Estimates, from a fitted model

Columns: ML-estimated volume per atom [Å³]; ML-estimated Debye characteristic temperature [K]
R-3m Ga2SrLi4: 20.4 307
Ga3Eu4CN6: 15.34 351
K2GeZnS4: 24.6 249
Lu2Pd1.99Ni0.01Pb: 21.1 183
Tc3Nd2Ca3O14: 13.22 415
SrZrF6 (strontium hexafluorozirconate): 16.00 298
ReHO4: 13.43 215
V2Mn3Li2O12: 11.12 506
CsPF4: 20.6 149
I6BrClF4: 29.0 126
HfTbF7: 15.16 317
Fe2TeAu6O15: 12.84 283
Tl2Te2O: 28.2 118
CeKSe3: 30.1 189
Im-3 Ni4TmP12: 14.62 533
H5BSnC6O2Cl4: 15.61 208